Estimated by a model fitted to DFT

crystal & space group & case & functional & remark & result \\
\hline
α-gallium(III) nitride & - & vanadium interstitial defect adjacent to a Cu interstitial defect & estimated HSE06 & shallow levels aren't counted & charge-state transition level (2+/+) under the CBM 0.95 eV \\
α-quartz SiO2 & P3221 & P on O's site next to interstitial vanadium (V, which isn't a vacancy) & ML-predicted hybrid DFT (HSE06) & shallow levels aren't counted & E$_{c}$ − ε(4+/3+) 7.56 eV \\
4H-SiC & - & nearest-neighbour configuration of substitutional N on the Si site and Cd at a site normally held by Si & ML-estimated HSE06 & shallow levels aren't counted & distance of the +1/0 level below the conduction band 2.87 eV \\
HfZrO4 & Pc & nearest-neighbour configuration of Ti at a site normally held by Hf and B on the Hf sublattice, an ordered alloy & ML-predicted HSE06 & shallow levels aren't counted & E_C − ε(+1/0) 4.76 eV \\
rhombohedral perovskite LaAlO3 & - & substitutional Zr on the Al site and a single Na atom replacing La side by side & ML-HSE06 & shallow levels aren't counted & E_C − ε(+1/0) 5.06 eV \\
m-ZrO2 & - & nearest-neighbor pair of a H_i interstitial and tungsten on the zirconium site & ML-predicted HSE06 & shallow levels aren't counted & +2/+1 thermodynamic level below the CBM 1.96 eV \\
wurtzite ZnO & - & nearest-neighbour configuration of Cu occupying one Zn site and Cu substituting for Zn & ML-HSE06 & shallow levels aren't counted & E_C − ε(+1/0) 2.3 eV \\
zinc-blende GaAs & F-43m & one Re atom in place of a host Ga atom immediately neighbouring a single Zr atom replacing Ga & estimated HSE06 & shallow levels aren't counted & transition level below conduction band (+2/+1) 1 eV \\